ML-r2SCAN meta-GGA gives amorphous As91Mg9 oxynitride with 9% N (remark: a learned potential made the glass) an E_form of -1.76 eV atom⁻¹. ML-r2SCAN+D3 predicts that amorphous Ga17Ge66As17 (remark: a learned potential made the glass) has an E_form of -0.20 eV atom⁻¹. ML-r2SCAN meta-GGA gives amorphous Ta0.6Si0.4O1.174N0.751 (remark: a learned potential made the glass) an E_form of -2.09 eV atom⁻¹. ML-r2SCAN meta-GGA predicts that amorphous (Ta2O5)0.392(La2O3)0.208(SiO2)0.4 (remark: a learned potential made the glass) has an E_form of -3.17 eV atom⁻¹. ML-r2SCAN meta-GGA predicts that amorphous (SiO2)0.777(MgO)0.187(Y2O3)0.036 (remark: a learned potential made the glass) has an E_form of -2.97 eV atom⁻¹. ML-r2SCAN+D3 gives amorphous Ga3Ge13Si7Te77 (remark: a learned potential made the glass) an E_form of 0.04 eV atom⁻¹. ML-r2SCAN meta-GGA predicts that amorphous Mg47Al42Sc11 oxide (remark: a learned potential made the glass) has an E_form of -3.05 eV atom⁻¹. ML-r2SCAN+D3 gives amorphous Ge35Si58As7 (remark: a learned potential made the glass) an E_form of -0.35 eV atom⁻¹. ML-r2SCAN meta-GGA predicts that amorphous (SiO2)0.722(Al2O3)0.111(TiO2)0.167 (remark: a learned potential made the glass) has an E_form of -2.97 eV atom⁻¹. ML-r2SCAN+D3 gives amorphous As35Ge10Sb9S37Se9 (remark: a learned potential made the glass) an E_form of -0.08 eV atom⁻¹. ML-r2SCAN+D3 gives amorphous Ga21Ge25Sb11S43 (remark: a learned potential made the glass) an E_form of -0.31 eV atom⁻¹. ML-r2SCAN+D3 predicts that amorphous Si27Ge10Se46S17 (remark: a learned potential made the glass) has an E_form of -0.38 eV atom⁻¹. ML-r2SCAN meta-GGA gives amorphous Si51La42Sc7 oxynitride with 22% N (remark: a learned potential made the glass) an E_form of -2.91 eV atom⁻¹. ML-r2SCAN+D3 gives amorphous Ge15Te18Se67 (remark: a learned potential made the glass) an E_form of -0.04 eV atom⁻¹. ML-r2SCAN+D3 predicts that amorphous Ge24As10Te66 (remark: a learned potential made the glass) has an E_form of 0.08 eV atom⁻¹. ML-r2SCAN meta-GGA predicts that amorphous Si56La40Ti4 oxynitride with 31% N (remark: a learned potential made the glass) has an E_form of -2.67 eV atom⁻¹. ML-r2SCAN meta-GGA gives amorphous Si0.67Al0.33O0.976N0.573 (remark: a learned potential made the glass) an E_form of -2.20 eV atom⁻¹. ML-r2SCAN meta-GGA gives amorphous (SiO2)0.701(Y2O3)0.299 (remark: a learned potential made the glass) an E_form of -3.34 eV atom⁻¹. ML-r2SCAN meta-GGA gives amorphous (La2O3)0.654(Al2O3)0.183(Ta2O5)0.087(SiO2)0.077 (remark: a learned potential made the glass) an E_form of -3.44 eV atom⁻¹. ML-r2SCAN+D3 gives amorphous Ge3Si4Te25Se68 (remark: a learned potential made the glass) an E_form of 0.01 eV atom⁻¹. ML-r2SCAN+D3 gives amorphous Ga5Ge37As12Se46 (remark: a learned potential made the glass) an E_form of -0.13 eV atom⁻¹. ML-r2SCAN meta-GGA gives amorphous Si0.6Y0.29La0.11O1.4N0.267 (remark: a learned potential made the glass) an E_form of -2.95 eV atom⁻¹. ML-r2SCAN meta-GGA gives amorphous Si0.57La0.21Sr0.22O1.303N0.248 (remark: a learned potential made the glass) an E_form of -2.90 eV atom⁻¹. ML-r2SCAN+D3 gives amorphous Ga13Si24As20Te30Se13 (remark: a learned potential made the glass) an E_form of -0.11 eV atom⁻¹.